Pt3Sn (111)/X1 oxyorthosilicate-structured La2SiO5 (100) interface
functional: ML-r2SCAN+rVV10 with HSE06 band edges
n-type Schottky barrier height: 3.4 eV

Cd (0001)/BaO-terminated cubic perovskite-structured BaSnO3 (001) interface
functional: ML-r2SCAN+rVV10 with HSE06 band edges
n-type Schottky barrier height: -0.1 eV

CuPd(110) on CaMoO4(001) (scheelite structure)
functional: ML-r2SCAN+rVV10 with HSE06 band edges
n-type Schottky barrier height: 0.8 eV

Sn (100)/Si3N4 (0001) (α-silicon nitride type) interface
functional: ML-r2SCAN+rVV10 with HSE06 band edges
n-type Schottky barrier height: 4.0 eV